Surrogate-model predictions

HfZrO4 (Pc), Mn(i), q = +2, ordered ferroelectric by ML-estimated HSE06 → rate-limiting migration barrier 2.48 eV
Ga2O3 (C2/m), B migration by the interstitial mechanism, β-phase, charge +1 by ML-predicted HSE06 → diffusion barrier 1.3 eV